{"formula": "CoIn8Al4La4", "sg": "Im-3m", "xc": "ML-r²SCAN, from the Fermi surface", "average plasma frequency [eV]": 2.93}
{"formula": "Ga2Pt3As", "sg": "Cmcm", "xc": "ML-r²SCAN", "plasma energy ħω_p [eV]": 5.06}